Estimates for ideal, clean interfaces

surrogate r²SCAN+rVV10 run on film of Ti5Si4(100) on iron(110) finished: work of separation (WoS) = 4.12 J/m2
surrogate r²SCAN+rVV10 run on film of iron(110) on Mo3Al2C(110) finished: work of separation (WoS) = 4.08 J/m2
surrogate r²SCAN+rVV10 run on film of Nb2AlC(0001) on magnesium bromide (0001) (remark: this method failed a lab check: work of separation) finished: work of separation (WoS) = 0.32 J/m2
surrogate r²SCAN+rVV10 run on vanadium(110)–lanthanum hexaboride (111) (calcium hexaboride structure) interface (remark: this method has passed no lab check, and failed one on pairs that react) finished: interfacial cleavage energy = 3.64 J/m2
surrogate r²SCAN+rVV10 run on film of V3Sb(110) on ScPd3(111) finished: work of separation (WoS) = 3.89 J/m2
surrogate r²SCAN+rVV10 run on potassium(110)–bismuth oxide (010) (bismite structure) interface (remark: this method failed a lab check: a work of adhesion's change between two substrates) finished: interfacial cleavage energy = 0.7 J/m2
surrogate r²SCAN+rVV10 run on Fd-3m YIr2(111) on P63/mmc Zr3Al3C5(0001) finished: work of separation (WoS) = 3.07 J/m2
surrogate r²SCAN+rVV10 run on film of cuprous ferrite (01-12) on manganese dioxide (110) finished: work of separation (WoS) = 1.66 J/m2
surrogate r²SCAN+rVV10 run on indium(101)–sodium chloride (001) (rock salt structure) interface (remark: this method failed a lab check: a work of adhesion's change between two substrates) finished: interfacial cleavage energy = 0.27 J/m2
surrogate r²SCAN+rVV10 run on film of SrSn(010) on chromium(III) chloride (0001) (remark: this method failed a lab check: work of separation) finished: work of separation (WoS) = 0.42 J/m2
surrogate r²SCAN+rVV10 run on aluminum(001)–PtCoO2(11−20) (delafossite structure) interface (remark: this method has passed no lab check, and failed one on pairs that react) finished: interfacial cleavage energy = 3.32 J/m2
surrogate r²SCAN+rVV10 run on film of Cu2SnTe3(010) on iridium oxide (100) finished: work of separation (WoS) = 1.35 J/m2